Y2Ga2Fe7Cu [R-3m] was studied in ML-r2SCAN meta-GGA, where its minimum plasma frequency equals 2.9 eV.

Ti$_{4}$Nb$_{4}$CoAgPd$_{2}$ [P2$_{1}$/c] was studied in ML-r2SCAN meta-GGA, where its minimum plasma frequency equals 2.0 eV.